Properties predicted by machine learning for real and hypothetical materials

[ML-r2SCAN+U+rVV10] FrVI₃ [P6₃cm, no. 185]: mean field temperature = 229 K
[ML-DFT (r2SCAN)] W₃N₂ [R3̄c, no. 167]: elastic constant (C13) = 230 GPa
[ML-r2SCAN+rVV10] Li(110) on α-cristobalite-type SiO₂(001) (remark: this method failed a lab check): work of adhesion (at most twice the metal's surface energy) = 1.16 J/m²
[ML-DFT (r2SCAN)] Ta₂GaIrPt [Pmmm, no. 47]: width of hyperbolic range = 0.000 eV
[ML-DFT (r2SCAN)] Tl₅As₃S₃ [Pmm2, no. 25]: density = 6.93 g/cm³
[ML-DFT (r2SCAN)] Sr₂Sn₃O₈ [C2/m, no. 12], T/K = 300: lattice thermal conductivity in 100 nm grains = 5.2 W/(m K)
[ML-DFT (r2SCAN)] Mg₃Ga₂Sb₃ [P6₃/mmc, no. 194]: universal anisotropy index = 1.15
[ML-DFT (r2SCAN)] La₂Mn₂Al₁₄Co₁₇Ge₄ [P6̄m2, no. 187]: universal anisotropy index = 0.139
[ML-r2SCAN+rVV10 with HSE06 band edges] Ga₂O₃(100) [C2/m] covered by PtP₂(110) [Pa3̄], fit 2: conduction offset (film less substrate) = 0.19 eV
[ML-r2SCAN + SOC] YMoF6 [R-3]: conduction spin splitting = 0.0 meV
[ML-DFT (r2SCAN)] ThGe [Pnma, no. 62]: interband ε2 (1.5 eV) = 26.0
[ML-DFT (r2SCAN)] Zr₉Nb₂Zn₂C₇S₂ [Pmmm, no. 47]: Poisson ratio = 0.228
[ML-hybrid DFT (HSE06)] Ba₃Se₂F₂ [Pca2₁, no. 29]: predicted least direct gap with spin-orbit coupling = 3.24 eV
[ML-DFT (r2SCAN)] Mg8ZnAl2 [Immm]: absorption of a small sphere in water (400 to 700 nm) = 5.99 μm²/μm³
[ML-DFT (r2SCAN)] CaRa₂FeH₈ [P3̄m1, no. 164]: birefringence = 0.034
[ML-r2SCAN + SOC] SrPb₂S₃ [Immm, no. 71]: conduction spin splitting coefficient α = 0.0000 eV Å